Machine-learning estimates for possibly hypothetical materials.

ML-BEEF-vdW, on RPBE's structures run on CuPdGa (Pnma, orthorhombic), (0 1 3) facet finished: ΔE_ads of H* (DFT, BEEF-vdW) = -0.11 eV
ML-DFT (r2SCAN) run on MnV2N3 (Amm2) finished: estimated band-gap energy = 0.00 eV
ML-r2SCAN+rVV10 run on a-Ta₂₉Ge₇Se₆₄ (remark: a learned potential made the glass) finished: Young's modulus = 37.2 GPa
ML-r2SCAN+D4 run on La₂H₂ICl₃ (P3m1, trigonal), (0001) facet finished: VBM depth below vacuum = 7.12 eV